Surrogate-model predictions

Crystal & Method & Remark & Work of separation [J/m²] \\
\hline
film of VTc(110) on CuScS2(11-20) & surrogate r2SCAN+rVV10 & this method failed a lab check: work of separation & 2.43 \\
film of VRh3(110) on InTaO4(010) & surrogate r2SCAN+rVV10 & this method failed a lab check: work of separation & 2.55 \\
film of MoSi2(101) on YSi(010) & surrogate r2SCAN+rVV10 & - & 2.82 \\
Cmcm YSi(001) on P63/mmc YSF(0001) & surrogate r2SCAN+rVV10 & this method failed a lab check: work of separation & 1.11 \\
film of InTe(111) on GdAlO3(110) & surrogate r2SCAN+rVV10 & this method failed a lab check: work of separation & 0.45 \\
Cr(110) on MoB(110) (α-MoB structure) & surrogate r2SCAN+rVV10 & this method has passed no lab check, and failed one on pairs that react & 3.89 \\
Y(0001)/LiTaO3(11−20) (lithium niobate type) & surrogate r2SCAN+rVV10 & this method failed a lab check: a work of adhesion's change between two substrates & 2.36 \\
film of W2C(010) on Cu(110) & surrogate r2SCAN+rVV10 & - & 3.71 \\
film of FeB(110) on SrCN2(11-20) & surrogate r2SCAN+rVV10 & this method failed a lab check: work of separation & 0.84 \\
film of hexagonal Co(0001) on Al(100) & surrogate r2SCAN+rVV10 & - & 3.75 \\
film of K(110) on Li2Se(111) & surrogate r2SCAN+rVV10 & this method failed a lab check: work of separation & 0.29 \\
film of YSi(010) on hexagonal La(0001) & surrogate r2SCAN+rVV10 & - & 1.78 \\
film of Ba2ZrS4(001) on ScAlN2(010) [wurtzite (10-10)] & surrogate r2SCAN+rVV10 & - & 1.64 \\
film of Pd(111) on TaMoN(001) & surrogate r2SCAN+rVV10 & - & 2.9 \\
Pnma Pt2Ge3(100) on F-43m SiC(111)A & surrogate r2SCAN+rVV10 & this method failed a lab check: work of separation & 3.64 \\
Cmcm Zr3AlN(021) on Im-3m Na(110) & surrogate r2SCAN+rVV10 & - & 1.21 \\